{"formula": "crystalline Tl3ZrN4/a-Al2O3 stack", "xc": "ML-r2SCAN", "remark": "a learned potential made the glass; this method failed a lab check", "effective work function [eV]": 4.06}